These calculated values have been blurred a little, so none is exact

| Crystal | Space group | System | Functional | Remark | Result |
|---|---|---|---|---|---|
| zircon (ZrSiO4) | - | 1NN complex of P at a site normally held by Si with N substituting for O | approximate HSE06 | - | pair binding energy (N_O(-1) + P_Si(-1) → N_O–P_Si(-2)) -0.17 eV |
| zinc-blende GaAs | F-43m | first-neighbour pair formed by a single Si atom replacing As and a single H interstitial | approximate HSE06 | - | binding energy of the neutral pair 2.6 eV |
| wurtzite AlN | P63mc | Zr substituting for Al as a nearest neighbour of the H interstitial | approximate HSE06 | - | reaction energy gain for Zr_Al(0) + H_i(-1) → Zr_Al–H_i(-1) 0.72 eV |
| HfZrO4 | Pc | one La atom in place of a host Hf atom next to W on the Hf sublattice, an ordered alloy | approximate HSE06 | some electrons of La_Hf–W_Hf(-5) may be the host's own; La_Hf–W_Hf(-5) may not be converged; some electrons of W_Hf(-4) may be the host's own | fixed-charge binding energy for La_Hf(-1) + W_Hf(-4) → La_Hf–W_Hf(-5) 0.23 eV |
| litharge-type SnO | - | In occupying one Sn site as a nearest neighbour of a single In atom replacing Sn | approximate HSE06 | - | complex binding energy for total charge -1 0.25 eV |
| Si-I | - | B on Si's site next to interstitial Si | approximate HSE06 | - | binding energy evaluated at mid-gap 0.83 eV |
| α-quartz SiO2 | - | hafnium in place of one silicon atom next to sulfur on the oxygen site | approximate HSE06 | - | binding energy (positive if they attract) (Hf_Si(0) + S_O(0) → Hf_Si–S_O(0)) 0.33 eV |
| m-HfO2 | - | Ca on the Hf site next to Lu in place of one Hf atom | approximate HSE06 | - | binding energy (positive if they attract) (Ca_Hf(-2) + Lu_Hf(-1) → Ca_Hf–Lu_Hf(-3)) -0.57 eV |
| 4H-SiC | - | substitutional B on the C site and O substituting for C side by side | approximate HSE06 | - | binding energy, neutral complex from neutral partners 2.45 eV |
| BN | F-43m | C atom occupying a B site beside substitutional C on the B sublattice | approximate HSE06 | some electrons of C_B–C_B(-4) may be the host's own; C_B–C_B(-4) may not be converged | fixed-charge binding energy (q = -4) 1.24 eV |
| zinc-blende InP | - | N in place of one P atom paired with a V_P vacancy | approximate HSE06 | - | neutral complex dissociation energy -0.62 eV |
| 2H-MoS2 | P63/mmc | V_Mo-H_i pair | approximate HSE06 | - | binding energy of the complex formed via v_Mo(-2) + H_i(0) → v_Mo–H_i(-2) 2.21 eV |
| wurtzite GaN | P63mc | nearest-neighbour pair of Mg on the Ga sublattice and an interstitial H atom | approximate HSE06 | - | E_B (neutral) 3.89 eV |
| zinc-blende GaP | F-43m | nearest-neighbour configuration of the V_Ga defect and Te on the P sublattice | approximate HSE06 | v_Ga can rearrange into a lower defect | binding energy (Fermi level at the valence band's top) 0.96 eV |
| α-Al2O3 | R-3c | C-on-Al substitution in the first coordination shell of Si at a site normally held by Al | approximate HSE06 | - | binding energy (positive if they attract) (C_Al(+2) + Si_Al(+1) → C_Al–Si_Al(+3)) 0.2 eV |
| cubic Y2O3 | Ia-3 | Al_Y substitutional defect next to the V_Y defect | approximate HSE06 | the host may rearrange around Al_Y–v_Y(0) | neutral complex dissociation energy 1.02 eV |